{"compound": "ScY2Si", "space_group": "No. 123", "method": "ML-r2SCAN+rVV10", "vm [km/s]": 3.47}
{"compound": "bromide sodalite Al3Na4Si3O12Br", "method": "ML-DFT (r2SCAN)", "vm [km/s]": 3.89}
{"compound": "VTaZrO6", "space_group": "No. 102", "method": "ML-r2SCAN+U", "vm [km/s]": 4.18}
{"compound": "C2H16N4O18Sb2U2", "space_group": "No. 2", "method": "ML-r2SCAN+rVV10", "vm [km/s]": 1.91}
{"compound": "CuOHCl", "space_group": "No. 14", "method": "ML-r2SCAN+U", "vm [km/s]": 2.57}
{"compound": "Ba5Cd2B6Rh17", "space_group": "C2/c", "method": "ML-DFT (r2SCAN)", "vm [km/s]": 2.59}
{"compound": "AlPt5Sc6", "space_group": "No. 10", "method": "ML-DFT (r2SCAN)", "vm [km/s]": 2.28}
{"compound": "Nb4PdP", "space_group": "P4/mcc", "method": "ML-DFT (r2SCAN)", "vm [km/s]": 3.49}
{"compound": "NbZrCa2Sb4", "space_group": "No. 10", "method": "ML-DFT (r2SCAN)", "vm [km/s]": 2.72}
{"compound": "C15H12BrN3O", "space_group": "No. 4", "method": "ML-DFT (r2SCAN)", "vm [km/s]": 1.90}
{"compound": "Sm2Mg4Tl2Zn3Ni2", "space_group": "R3m", "method": "ML-DFT (r2SCAN)", "vm [km/s]": 2.34}
{"compound": "Bi3Ca4P", "space_group": "No. 65", "method": "ML-r2SCAN+rVV10", "vm [km/s]": 2.15}
{"compound": "Sr3CaCu8Ge8", "space_group": "Cc", "method": "ML-DFT (r2SCAN)", "vm [km/s]": 2.75}
{"compound": "Co6C2B", "space_group": "No. 225", "method": "ML-DFT (r2SCAN)", "vm [km/s]": 3.81}
{"compound": "Ba2GaPbN", "space_group": "P21/m", "method": "ML-r2SCAN+rVV10", "vm [km/s]": 2.08}
{"compound": "IrBi4CuLaCa", "space_group": "No. 129", "method": "ML-r2SCAN+rVV10", "vm [km/s]": 1.79}